Properties predicted by machine learning for real and hypothetical materials (not calculations)

Ca3Mn3Ga6Bi12Rh (No. 8)
functional: ML-r2SCAN
spin polarization at E_F: 4 %

ordered Mg0.25Zn0.75CrAgF3 (No. 1)
functional: ML-r²SCAN+U
maximum atomic magnetic moment μ_max: 3.28 Bohr magnetons

intermetallic Pd5FeIr4 (No. 123)
functional: ML-r2SCAN
real part of the dielectric function at 633 nm: -23.2

NbAs2Ga (No. 63)
functional: ML-r2SCAN
cohesive energy E_c: 4.21 eV per atom

CeTi2FeSb14Ru5 (No. 2)
functional: ML-r2SCAN
logarithmic derivative of the magnetic moment with respect to volume: 3.05

La2Co2Si2C (No. 12)
functional: ML-r2SCAN
elastic stiffness constant C13: 56 GPa

calcium gallium selenide (CaGa2Se6) (No. 64)
functional: ML-r²SCAN+rVV10 shifted to the HSE06 gap
absorption coefficient at 589 nm from direct transitions: 0.1 per μm

intermetallic IrMn (No. 194)
functional: ML-r2SCAN
N(E_F): 0.592 per eV per atom

potassium gallium telluride (KGaTe3) (No. 1)
functional: ML-r²SCAN+rVV10 shifted to the HSE06 gap
predicted E_onset − E_g: 0.210 eV

manganese copper zinc phosphide (MnCuZnP2) (No. 26)
functional: ML-r²SCAN+rVV10
hyperbolic bandwidth: 0.000 eV

FeCo3Ag12Ge2I2 (No. 74)
functional: ML-r2SCAN
spectral reflectance R(λ) at 450 nm: 50.5 %

GeCr4S8 (No. 216)
functional: ML-r2SCAN
spin polarization at E_F: 63 %

rubidium silver tantalum oxide (RbAgTa2O6) (No. 155)
functional: ML-r2SCAN
atomic volume: 13.0 Å^3/atom

C14H8Cl2N4 (No. 14)
functional: ML-HSE06
predicted E_g (direct): 3.10 eV

SrThMn2Sb2 (P63/mmc)
functional: ML-r2SCAN
remark: probably metallic, and in good metals electrons carry most of the heat
glass limit of κ_lat: 0.505 W m-1 K-1

zirconium niobium carbide (ZrNb5C4) (No. 12)
functional: ML-r2SCAN
bulk resistivity × electron mean free path: 22.7 ×10⁻¹⁶ Ω m²